{"compound": "alpha-zinc aluminum sulfide", "system": "antisite S on the Zn sublattice, in the growth that favours it most", "method": "ML-r²SCAN with HSE06 band edges", "remark": "further charges may be stable", "formation energy with Fermi level in mid gap [eV]": 1.9}
{"compound": "titanium tin niobium oxide Ti3SnNb2O13", "space_group": "P2/m", "system": "Nb interstitial, in the growth that favours it most", "method": "ML-r²SCAN with HSE06 band edges", "remark": "further charges may be stable", "formation energy with Fermi level in mid gap [eV]": -2.5}
{"compound": "lead protactinium oxide Pb2Pa2O7", "space_group": "Cmmm", "system": "H in an interstitial position", "method": "an ML model of the study of a defect (r²SCAN, against HSE06's band edges)", "remark": "further charges may be stable", "defect's formation energy in mid-gap, under the growth that favours it [eV]": 0.4}
{"compound": "silver titanium sulfide Ag2TiS3", "space_group": "Imm2", "system": "S interstitial, in the growth that favours it most", "method": "ML-r²SCAN with HSE06 band edges", "remark": "further charges may be stable", "formation energy with Fermi level in mid gap [eV]": 0.9}
{"compound": "zinc fluorotitanate", "space_group": "R-3", "system": "substitutional Li on the Zn site, in the growth that favours it most", "method": "ML-r²SCAN with HSE06 band edges", "remark": "further charges may be stable", "formation energy with Fermi level in mid gap [eV]": -0.1}
{"compound": "thallium copper strontium oxide TlCuSr2O4", "space_group": "P-6m2", "system": "substitutional H on the O site, in the growth that favours it most", "method": "ML-r²SCAN with HSE06 band edges", "remark": "further charges may be stable", "formation energy with Fermi level in mid gap [eV]": 1.8}
{"compound": "LiCuHgSnS4", "space_group": "I-4", "system": "Mg on Cu's site", "method": "an ML model of the study of a defect (r²SCAN, against HSE06's band edges)", "remark": "further charges may be stable", "defect's formation energy in mid-gap, under the growth that favours it [eV]": 0.1}
{"compound": "strontium lanthanum gallium oxide SrLaGa3O7", "space_group": "Cmm2", "system": "substitutional F on the O site, in the growth that favours it most", "method": "ML-r²SCAN with HSE06 band edges", "remark": "further charges may be stable", "formation energy with Fermi level in mid gap [eV]": 0.0}
{"compound": "zinc metagermanate", "space_group": "R3c", "system": "H in an interstitial position", "method": "an ML model of the study of a defect (r²SCAN, against HSE06's band edges)", "remark": "further charges may be stable", "defect's formation energy in mid-gap, under the growth that favours it [eV]": 0.2}
{"compound": "Be7O6S", "space_group": "P63", "system": "interstitial O", "method": "an ML model of the study of a defect (r²SCAN, against HSE06's band edges)", "remark": "further charges may be stable", "defect's formation energy in mid-gap, under the growth that favours it [eV]": 4.6}
{"compound": "SrGeW2O8", "space_group": "I-4", "system": "substitutional K on the Sr site", "method": "an ML model of the study of a defect (r²SCAN, against HSE06's band edges)", "remark": "further charges may be stable", "defect's formation energy in mid-gap, under the growth that favours it [eV]": 0.0}
{"compound": "In2S3", "space_group": "I41/amd", "system": "F on S's site, in the growth that favours it most", "method": "ML-r²SCAN with HSE06 band edges", "remark": "further charges may be stable", "formation energy with Fermi level in mid gap [eV]": -0.4}
{"compound": "Ag7PS6", "space_group": "P2_13", "system": "Li in an interstitial position, in the growth that favours it most", "method": "ML-r²SCAN with HSE06 band edges", "remark": "further charges may be stable", "formation energy with Fermi level in mid gap [eV]": 0.5}
{"compound": "CuBeAlSe3", "space_group": "Cm", "system": "Be vacancy, in the growth that favours it most", "method": "ML-r²SCAN with HSE06 band edges", "remark": "further charges may be stable", "formation energy with Fermi level in mid gap [eV]": -0.6}
{"compound": "calcium gallium selenide CaGa4Se7", "space_group": "Pmc2_1", "system": "Se-site vacancy, in the growth that favours it most", "method": "ML-r²SCAN with HSE06 band edges", "remark": "further charges may be stable", "formation energy with Fermi level in mid gap [eV]": 1.3}
{"compound": "divanadium trisulfide", "space_group": "I-43m", "system": "vanadium-site vacancy", "method": "an ML model of the study of a defect (r²SCAN, against HSE06's band edges, with one trapped carrier's self-interaction removed)", "remark": "further charges may be stable", "defect's formation energy in mid-gap, under the growth that favours it [eV]": 1.4}
{"compound": "silver beryllium gallium sulfide AgBeGaS3", "space_group": "Cm", "system": "antisite Ag on the Ga sublattice, in the growth that favours it most", "method": "ML-r²SCAN with HSE06 band edges", "remark": "further charges may be stable", "formation energy with Fermi level in mid gap [eV]": 0.3}
{"compound": "Li2Se2", "space_group": "R-3m", "system": "Li vacancy, in the growth that favours it most", "method": "ML-r²SCAN+rVV10 with HSE06 band edges", "remark": "further charges may be stable", "formation energy with Fermi level in mid gap [eV]": 0.4}
{"compound": "strontium calcium telluride SrCa5Te6", "space_group": "C2/m", "system": "Sr interstitial, in the growth that favours it most", "method": "ML-r²SCAN+rVV10 with HSE06 band edges", "remark": "further charges may be stable", "formation energy with Fermi level in mid gap [eV]": 2.3}
{"compound": "Ga4GeSb2Te", "space_group": "I-42m", "system": "substitutional Zn on the Ga site, in the growth that favours it most", "method": "ML-r²SCAN+rVV10 with HSE06 band edges", "remark": "further charges may be stable", "formation energy with Fermi level in mid gap [eV]": 0.2}
{"compound": "K2AgSbSe4", "space_group": "Pnn2", "system": "Ho on K's site, in the growth that favours it most", "method": "ML-r²SCAN+rVV10 with HSE06 band edges", "remark": "further charges may be stable", "formation energy with Fermi level in mid gap [eV]": 2.2}
{"compound": "MgZn3O4", "space_group": "Cm", "system": "interstitial H, in the growth that favours it most", "method": "ML-r²SCAN with HSE06 band edges", "remark": "further charges may be stable", "formation energy with Fermi level in mid gap [eV]": 0.6}
{"compound": "Ba5Al15SnBi5P12", "space_group": "Pnma", "system": "Bi-site vacancy, in the growth that favours it most", "method": "ML-r²SCAN with HSE06 band edges", "remark": "further charges may be stable", "formation energy with Fermi level in mid gap [eV]": 1.6}
{"compound": "zinc tin phosphide ZnSnP14", "space_group": "Pnma", "system": "substitutional C on the P site, in the growth that favours it most", "method": "ML-r²SCAN with HSE06 band edges", "remark": "further charges may be stable", "formation energy with Fermi level in mid gap [eV]": 1.8}
{"compound": "cadmium magnesium selenide CdMg2Se3", "space_group": "Cc", "system": "Mg-site vacancy, in the growth that favours it most", "method": "ML-r²SCAN+rVV10 with HSE06 band edges", "remark": "further charges may be stable", "formation energy with Fermi level in mid gap [eV]": 1.9}
{"compound": "SiH2S", "space_group": "Pmmn", "system": "substitutional Te on the H site, in the growth that favours it most", "method": "ML-r²SCAN with HSE06 band edges", "remark": "further charges may be stable", "formation energy with Fermi level in mid gap [eV]": 2.2}
{"compound": "Sr3TaAlGa2Si2O14", "space_group": "P-1", "system": "interstitial H", "method": "an ML model of the study of a defect (r²SCAN, against HSE06's band edges)", "remark": "further charges may be stable", "defect's formation energy in mid-gap, under the growth that favours it [eV]": 0.7}
{"compound": "KNa2P", "space_group": "Pmmn", "system": "Na vacancy, in the growth that favours it most", "method": "ML-r²SCAN+rVV10 with HSE06 band edges", "remark": "further charges may be stable", "formation energy with Fermi level in mid gap [eV]": 0.6}
{"compound": "LaAlO3", "space_group": "Pnma", "system": "interstitial H", "method": "an ML model of the study of a defect (r²SCAN, against HSE06's band edges)", "remark": "further charges may be stable", "defect's formation energy in mid-gap, under the growth that favours it [eV]": 2.0}
{"compound": "Cu2HgSiTe2S2", "space_group": "C2", "system": "substitutional Sb on the Si site, in the growth that favours it most", "method": "ML-r²SCAN with HSE06 band edges", "remark": "further charges may be stable", "formation energy with Fermi level in mid gap [eV]": 1.1}
{"compound": "strontium tin arsenide Sr5Sn2As6", "space_group": "Pbam", "system": "antisite Sn on the Sr sublattice, in the growth that favours it most", "method": "ML-r²SCAN with HSE06 band edges", "remark": "further charges may be stable", "formation energy with Fermi level in mid gap [eV]": 0.8}
{"compound": "Th3AgGeS7", "space_group": "P6_3", "system": "antisite Th on the Ag sublattice, in the growth that favours it most", "method": "ML-r²SCAN with HSE06 band edges", "remark": "further charges may be stable", "formation energy with Fermi level in mid gap [eV]": 2.2}